Q: What does ML-DFT (r2SCAN) give for Sn5Sc3 (space group Fddd)?
A: The plasma frequency is 3.17 eV.

Task: estimate the ML-DFT (r2SCAN) result for Sn2Co5Fe6Y2Dy (space group P2/m).
Answer: plasma frequency 2.92 eV